Surrogate-model predictions

[ML-predicted HSE06] HfO2 in Pca21, lutetium in place of one hafnium atom next to a magnesium atom occupying a hafnium site: energy lowering upon pairing, Lu_Hf(-1) + Mg_Hf(+1) → Lu_Hf–Mg_Hf(0) = 0.85 eV
[ML-predicted HSE06] wurtzite AlN in P63mc, As on Al's site next to Br on N's site: reaction energy gain for As_Al(-2) + Br_N(0) → As_Al–Br_N(-2) = 2.15 eV
[ML-predicted HSE06] bixbyite In2O3, Fe on In's site next to Mg on In's site: binding energy (positive if they attract) (Fe_In(0) + Mg_In(0) → Fe_In–Mg_In(0)) = 0.44 eV
[surrogate HSE06] cubic BN, first-neighbour pair formed by the Cl-on-N substitution and C occupying one B site: defect-pair binding energy for C_B(-1) + Cl_N(+1) → C_B–Cl_N(0) = 3.03 eV
[ML-HSE06] corundum (Al2O3), As on O's site next to interstitial Co: binding energy for E_F pinned at the valence band's top = -3.01 eV
[estimated HSE06] β-Si3N4, Be_i-C_i complex: Fermi-level-dependent binding energy at the conduction band's bottom = 1.16 eV
[surrogate HSE06] quartz (SiO2) in P3221, Fe replacing a Si atom beside As on the Si site: energy lowering upon pairing, As_Si(+1) + Fe_Si(-1) → As_Si–Fe_Si(0) = 1.34 eV
[ML-estimated HSE06] In0.5Ga0.5As, with In and Ga in alternate (001) planes (the real alloy is mostly random), extra Mn atom between lattice sites in the first coordination shell of the Te_As substitutional defect: energy lowering upon pairing, Te_As(+1) + Mn_i(+1) → Te_As–Mn_i(+2) = -0.21 eV
[surrogate HSE06] hexagonal La2O3 in P-3m1, Al on the La sublattice with substitutional In on the La site as its nearest neighbour: binding energy of the pair in charge state +1 = 0.18 eV
[ML-HSE06] zinc-blende GaAs, Ge on Ga's site next to interstitial O: energy lowering upon pairing, Ge_Ga(+1) + O_i(0) → Ge_Ga–O_i(+1) = 0.08 eV
[ML-HSE06] C in Fd-3m, Si_C-C_i pair: binding energy when E_F lies at the valence band's top = 1.29 eV
[surrogate HSE06] wurtzite GaN, nearest-neighbor pair of Zr at a Ga site and Be in place of one Ga atom: reaction energy gain for Be_Ga(-1) + Zr_Ga(+1) → Be_Ga–Zr_Ga(0) = 0.6 eV
[estimated HSE06] tetragonal rutile SnO2, Mg on Sn's site next to Si on Sn's site: pair binding energy at total charge 0 = 0.93 eV
[estimated HSE06] bulk 2H-WSe2, Nb_W-Si_W pair: binding energy with pair and constituents neutral = 0.07 eV
[ML-predicted HSE06] zinc-blende ZnS, Nb in place of one Zn atom paired with an extra, interstitial O atom: binding energy in the neutral charge state = 0.51 eV
[ML-predicted HSE06] rhombohedral LaAlO3, first-neighbour pair formed by substitutional Zn on the La site and Re occupying one La site: binding energy (positive if they attract) (Re_La(+4) + Zn_La(-1) → Re_La–Zn_La(+3)) = 0.99 eV